Machine-learning estimates, not calculations

{"compound": "R-3c AlF3(10-11) on P-3m1 BaMg2Bi2(0001)", "method": "ML-r²SCAN+rVV10", "work of separation per unit area [J m-2]": 1.05}
{"compound": "Co2FeAl(100) deposited on Zr(0001)", "method": "ML-r²SCAN+rVV10", "work of separation per unit area [J m-2]": 5.06}
{"compound": "I4/mmm Y2BiO2(001) on Pnnm PtGe2(110)", "method": "ML-r²SCAN+rVV10", "work of separation per unit area [J m-2]": 2.32}
{"compound": "Cu2HgSiTe4(001) deposited on Te(10-10)", "method": "ML-r²SCAN+rVV10", "work of separation per unit area [J m-2]": 0.41}